Machine-learning estimates, not calculations

According to surrogate r2SCAN+rVV10, cubic zirconium oxysulfide (110)/cubic strontium titanate (110) has a W$_{sep}$ of 1.5 J m⁻².

According to surrogate r2SCAN+rVV10, orthorhombic tungsten diphosphide (021)/cubic HoHg(100) has a W$_{sep}$ of 3.5 J m⁻².

According to surrogate r2SCAN+rVV10, Pm-3m YbIn(111) on Pm-3m YMg(100) has a W$_{sep}$ of 2.3 J m⁻².

According to surrogate r2SCAN+rVV10, hexagonal Ta$_3$AlC$_2$(0001)/orthorhombic TaNi$_3$(010) has a W$_{sep}$ of 5.4 J m⁻².

At the surrogate r2SCAN+rVV10 level, orthorhombic silver thioarsenate (010)/rhombohedral Ca$_2$PI(0001) shows a W$_{sep}$ of 0.2 J m⁻².

At the surrogate r2SCAN+rVV10 level, tetragonal indium(101)/tetragonal K$_2$HgO$_2$(110) (remark: this method failed a lab check: work of separation) shows a W$_{sep}$ of 0.6 J m⁻².

At the surrogate r2SCAN+rVV10 level, cubic SrTl(100)/tetragonal barium tritelluride (001) (remark: this method failed a lab check: work of separation) shows a W$_{sep}$ of 2.2 J m⁻².

At the surrogate r2SCAN+rVV10 level, cubic platinum(111)/orthorhombic strontium metavanadate (100) (remark: this method failed a lab check: work of separation) shows a W$_{sep}$ of 0.6 J m⁻².

At the surrogate r2SCAN+rVV10 level, Pnnm PtGe2(101) on P42/mnm SnO2(110) (remark: this method failed a lab check: work of separation) shows a W$_{sep}$ of 1.4 J m⁻².

At the surrogate r2SCAN+rVV10 level, cubic ruthenium aluminide (100)/tetragonal molybdenum dioxide (100) shows a W$_{sep}$ of 2.7 J m⁻².

At the surrogate r2SCAN+rVV10 level, P-3m1 Co2AlSi2(0001) on P-421c Pd4Se(100) shows a W$_{sep}$ of 4.1 J m⁻².

At the surrogate r2SCAN+rVV10 level, tetragonal titanium aluminide (101)/orthorhombic Cs$_2$P$_3$(001) (remark: this method failed a lab check: work of separation) shows a W$_{sep}$ of 0.4 J m⁻².

At the surrogate r2SCAN+rVV10 level, Pnma CaZrO3(010) on I-42d CuGaS2(101) shows a W$_{sep}$ of 0.9 J m⁻².

According to surrogate r2SCAN+rVV10, tetragonal zirconium silicon selenide (001)/orthorhombic SrGd$_2$O$_4$(001) (remark: this method failed a lab check: work of separation) has a W$_{sep}$ of 0.5 J m⁻².

According to surrogate r2SCAN+rVV10, hexagonal PtSb(10-10)/tetragonal strontium molybdate (101) (remark: this method failed a lab check: work of separation) has a W$_{sep}$ of 0.3 J m⁻².

According to surrogate r2SCAN+rVV10, rhombohedral magnesium titanate (10-14)/orthorhombic dicalcium silicide (001) has a W$_{sep}$ of 1.6 J m⁻².

According to surrogate r2SCAN+rVV10, F-43m BeS(110) on Fm-3m HgF2(110) has a W$_{sep}$ of 1.8 J m⁻².

According to surrogate r2SCAN+rVV10, cubic iridium(111)/tetragonal cadmium diarsenide (110) (remark: this method failed a lab check: work of separation) has a W$_{sep}$ of 2.2 J m⁻².

At the surrogate r2SCAN+rVV10 level, hexagonal vanadium diboride (10-12)/tetragonal Ta$_2$Ni(110) shows a W$_{sep}$ of 5.1 J m⁻².

At the surrogate r2SCAN+rVV10 level, tetragonal BaNb$_7$O$_9$(001)/hexagonal molybdenum ditelluride (0001) (remark: this method failed a lab check: work of separation) shows a W$_{sep}$ of 0.7 J m⁻².

According to surrogate r2SCAN+rVV10, trigonal silicon ditelluride (0001)/cubic zinc sulfide (110) (remark: this method failed a lab check: work of separation) has a W$_{sep}$ of 0.2 J m⁻².

According to surrogate r2SCAN+rVV10, tetragonal copper dialuminide (110)/hexagonal iron monostannide (20-21) has a W$_{sep}$ of 2.1 J m⁻².

According to surrogate r2SCAN+rVV10, Fmmm Cs2P3(001) on Fm-3m Tl2PtCl6(100) has a W$_{sep}$ of 0.9 J m⁻².

At the surrogate r2SCAN+rVV10 level, tetragonal zirconium monosulfide (001)/cubic TbNiSb(110) (remark: this method failed a lab check: work of separation) shows a W$_{sep}$ of 1.1 J m⁻².